Rough figures, taken from calculations and perturbed at random

ferroelectric orthorhombic HfO2, La–F complex (La(Hf)–F(O)) by approximate hybrid DFT (HSE06) => complex binding energy (neutral pair from neutral constituents, positive if bound) 5.25 eV
Si, Te–In complex (Te(Si)–In(Si)) by approximate hybrid DFT (HSE06) => complex binding energy (In(Si)^{1-} + Te(Si)^{2+} -> (In(Si)–Te(Si))^{1+}, positive if bound) 1.48 eV
θ-Al2O3 in C2/m, Mg on Al's site next to interstitial H by approximate hybrid DFT (HSE06) => complex binding energy (Mg(Al)^{1-} + H(i)^{1-} -> (Mg(Al)–H(i))^{2-}, positive if bound) -0.17 eV
monoclinic Ga2O3, Li–Cl complex (Li(Ga)–Cl(O)) by approximate hybrid DFT (HSE06) => complex binding energy (Cl(O)^{1+} + Li(Ga)^{1-} -> (Cl(O)–Li(Ga))^{0}, positive if bound) 1 eV
GaN, Mn–Li complex (Mn(Ga)–Li(Ga)) by approximate hybrid DFT (HSE06) => complex binding energy (Li(Ga)^{1-} + Mn(Ga)^{0} -> (Li(Ga)–Mn(Ga))^{1-}, positive if bound) 1.45 eV